Surrogate-model predictions

crystalline InGaZnO4, with Ga and Zn ordered in rows, Zr on the Zn sublattice with one Sb atom in place of a host Ga atom as its nearest neighbour by surrogate HSE06 (remark: shallow levels aren't counted) → thermodynamic +4/+3 level above the valence band 2.75 eV
HfSiO4 (I41/amd), 0 state of Ar interstitial, zircon-type by ML-HSE06 → long-range migration barrier 0.18 eV
wurtzite GaN, V_N-Li_i complex by ML-estimated HSE06 (remark: shallow levels aren't counted) → transition level above valence band (+1/0) 2.41 eV
h-BN (P63/mmc), Zr atom occupying a B site beside Y at a B site by surrogate HSE06 (remark: shallow levels aren't counted) → ε(+1/0) measured down from the conduction band edge 1.95 eV
Sc2O3 (Ia-3), La_i^+3, bixbyite by estimated r2SCAN → migration barrier 2.24 eV
zinc-blende SiGe, 1NN complex of Mg occupying one Ge site with one N atom in place of a host Ge atom, an ordered alloy by ML-estimated HSE06 (remark: shallow levels aren't counted) → energy of the -1/-2 transition above the valence band top 1 eV
ZrSiO4 (I41/amd), interstitial C diffusion, zircon-type, charge +4 by ML-estimated r2SCAN → migration energy 1.84 eV
litharge-type SnO, Cd in place of one Sn atom next to Y on the Sn site by ML-estimated HSE06 (remark: shallow levels aren't counted) → transition level above valence band (+1/-1) 0.2 eV